Learned estimates of DFT results for materials that may not exist (not calculations).

Compound & Space group & Functional & Electron band mass [m₀] \\
\hline
C10H13I2NO4 & P-1 & ML-r2SCAN+rVV10 & 5.2 \\
K₂Hg(BrO₃)₂(PO₃)₂ & Pnnm, No. 58 & ML-DFT-r2SCAN & 1.87 \\
Tl4GeSiTe6 & P1 & ML-r2SCAN+rVV10 & 0.57 \\
AgAl₂Te₃Cl & Cm, No. 8 & ML-r2SCAN+rVV10 & 0.31 \\
SrZrF₆ & P312, No. 149 & ML-DFT-r2SCAN & 13.8 \\
Fe₂ScO₂F₅ & P2₁/c, No. 14 & ML-r2SCAN+U & 32 \\
Hf₇IrO₁₆ & P1, No. 1 & ML-DFT-r2SCAN & 17.9 \\
GaS₆As₃ & R-3c, No. 167 & ML-r2SCAN+rVV10 & 0.38 \\
K₂Ba₂(CO₃)₃ & I2₁3, No. 199 & ML-DFT-r2SCAN & 1.18 \\
Cs₆In₂GeCl₁₄ & I4/mmm, No. 139 & ML-r2SCAN+rVV10 & 0.64 \\
SrZrWN₄ & P2₁/m, No. 11 & ML-DFT-r2SCAN & 1.18 \\
RbBa₃Br₇ & C2/m, No. 12 & ML-r2SCAN+rVV10 & 0.51 \\